Machine-learning estimates, not calculations

Crystal  Space group  System  Method  Remark  Result
cubic scandium oxide  Ia3̄  vacancy–As complex (V(O)–As(O))  surrogate DFT-HSE06  shallow levels aren't counted  (1-/0) acceptor level above the valence band 4.59 eV
wurtzite aluminum nitride  -  Cr–La complex (Crᵢ–La(Al))  surrogate DFT-HSE06  shallow levels aren't counted  (0/1+) donor level above the valence band 3.83 eV
anatase titanium dioxide  I4₁/amd  Cr–Cr complex (Crᵢ–Crᵢ)  ML-DFT-HSE06  shallow levels aren't counted  (1+/2+) double donor level above the valence band 3.27 eV
alpha-quartz SiO2  P3221  Ca on Si's site next to interstitial Cu  ML-estimated DFT-HSE06  shallow levels aren't counted  (0/1+) donor level above the valence band 2.42 eV
4H-silicon carbide  -  Ti–Ga complex (Ti(Si)–Ga(C))  ML-predicted DFT-HSE06  shallow levels aren't counted  (1-/0) acceptor level above the valence band 1.4 eV
sapphire (alumina)  -  N–Ga complex (N(O)–Ga(Al))  surrogate DFT-HSE06  shallow levels aren't counted  (3-/1-) transition level above the valence band 8.05 eV
cubic indium oxide  -  O–Sr complex (Oᵢ–Sr(In))  ML-predicted DFT-HSE06  shallow levels aren't counted  (1-/0) acceptor level above the valence band 1.6 eV
tetragonal strontium titanate  -  Mn–La complex (Mn(Ti)–La(Ti))  estimated DFT-HSE06  shallow levels aren't counted  (1-/0) acceptor level above the valence band 0.88 eV